Estimated by a model fitted to DFT

[estimated r2SCAN+rVV10] NiAl (110)/PtSi (101) interface: work of separation per unit area = 3 J m-2
[estimated r2SCAN+rVV10] Cu (110)/Na3As (10-10) interface (remark: this method failed a lab check: work of separation): work of separation per unit area = 1.1 J m-2
[estimated r2SCAN+rVV10] ThRh3 (111)/Cr2AlC (0001) interface: work of separation per unit area = 4.9 J m-2
[estimated r2SCAN+rVV10] TaMoN (001)/BaPd (010) interface: work of separation per unit area = 0.9 J m-2
[estimated r2SCAN+rVV10] Zr3Te (100)/Cu (100) interface: work of separation per unit area = 2.7 J m-2
[estimated r2SCAN+rVV10] TiAlN2 (001) [rock salt (100)]/BiOBr (001) interface (remark: this method failed a lab check: work of separation): work of separation per unit area = 0.8 J m-2
[estimated r2SCAN+rVV10] Co (0001)/Al2SiO5 (001) (andalusite structure) (remark: this method failed a lab check: a work of adhesion's change between two substrates): interface separation energy = 1 J m-2
[estimated r2SCAN+rVV10] GaAsO4 (01-12)/HfGeO4 (001) interface: work of separation per unit area = 1.2 J m-2
[estimated r2SCAN+rVV10] V3Si (110)/Ru5Si3 (110) interface: work of separation per unit area = 5.6 J m-2
[estimated r2SCAN+rVV10] fcc Co (111)/MnBi (10-10) interface: work of separation per unit area = 2.4 J m-2
[estimated r2SCAN+rVV10] PaAs2 (001)/HfS3 (001) interface (remark: this method failed a lab check: work of separation): work of separation per unit area = 0.4 J m-2
[estimated r2SCAN+rVV10] Ga (001)/CsH (100) interface (remark: this method failed a lab check: work of separation): work of separation per unit area = 0.7 J m-2
[estimated r2SCAN+rVV10] Nb2Se (001)/Al (111) interface: work of separation per unit area = 1.1 J m-2
[estimated r2SCAN+rVV10] SiC (110) [F-43m]/CdZnTe2 (100) [zincblende (110)] interface: work of separation per unit area = 1.3 J m-2
[estimated r2SCAN+rVV10] Pd(111) on TiC(001) (rock salt structure) (remark: this method has passed no lab check, and failed one on pairs that react): interface separation energy = 3 J m-2
[estimated r2SCAN+rVV10] Fm-3m DyH2(110) on P42/mnm TiO2(110) (remark: this method failed a lab check: work of separation): work of separation per unit area = 1.9 J m-2
[estimated r2SCAN+rVV10] LaMg2 (111)/W2C (101) interface: work of separation per unit area = 3.3 J m-2
[estimated r2SCAN+rVV10] Fd-3m TiW(110) [bcc (110)] on P6/mmm CoSn(0001): work of separation per unit area = 5.1 J m-2
[estimated r2SCAN+rVV10] MoP (10-11)/NbB2 (11-20) interface: work of separation per unit area = 3.6 J m-2
[estimated r2SCAN+rVV10] YMg (110)/TiC (100) interface: work of separation per unit area = 2.4 J m-2
[estimated r2SCAN+rVV10] Pd3Sn (100)/PbClF (001) interface (remark: this method failed a lab check: work of separation): work of separation per unit area = 0.9 J m-2
[estimated r2SCAN+rVV10] Zr2Se (010)/hexagonal ZnS (10-10) interface (remark: this method failed a lab check: work of separation): work of separation per unit area = 1.8 J m-2
[estimated r2SCAN+rVV10] YRh2 (111)/TaSb2 (10-1) interface: work of separation per unit area = 2.6 J m-2
[estimated r2SCAN+rVV10] CoSn (20-21)/CrB4 (001) interface: work of separation per unit area = 3.2 J m-2
[estimated r2SCAN+rVV10] Cmcm CaAg(010) on Fm-3m HfO2(111) (remark: this method failed a lab check: work of separation): work of separation per unit area = 1 J m-2
[estimated r2SCAN+rVV10] In (101)/BaTe3 (100) interface (remark: this method failed a lab check: work of separation): work of separation per unit area = 0.9 J m-2
[estimated r2SCAN+rVV10] YNi2 (100)/Cs2PbCl6 (100) interface (remark: this method failed a lab check: work of separation): work of separation per unit area = 2.5 J m-2
[estimated r2SCAN+rVV10] MgB2 (10-10)/Ti3B4 (001) interface: work of separation per unit area = 5.1 J m-2
[estimated r2SCAN+rVV10] Cu (111)/ScRh3 (100) interface: work of separation per unit area = 3.8 J m-2
[estimated r2SCAN+rVV10] P-3m1 TiSe2(0001) on C2/c CaAl4O7(100) (remark: this method failed a lab check: work of separation): work of separation per unit area = 0.3 J m-2
[estimated r2SCAN+rVV10] CaAg (111)/bcc W (100) interface: work of separation per unit area = 2.4 J m-2
[estimated r2SCAN+rVV10] CuZn (110)/V-terminated V3Si (001) (A15 structure) (remark: this method has passed no lab check, and failed one on pairs that react): interface separation energy = 3.3 J m-2